ML-r2SCAN gives Ir4MgB4 in P42/n a spectral reflectance R(λ) at 550 nm of 44 %.